Approximate values from a learned model for known or invented materials (not simulated directly):

ML-DFT-r2SCAN predicts that RbScGeSe₃ (No. 11) has a r2SCAN band gap without spin-orbit coupling of 1.13 eV.
ML-DFT-r2SCAN predicts that La₂YInO₆ (No. 14) has a r2SCAN band gap without spin-orbit coupling of 4.72 eV.
ML-DFT-r2SCAN gives C15H18Cl2O (C2) a r2SCAN band gap without spin-orbit coupling of 3.80 eV.
ML-DFT-r2SCAN predicts that NpMn₂Br₅Cl₃ (No. 36) has a r2SCAN band gap without spin-orbit coupling of 1.31 eV.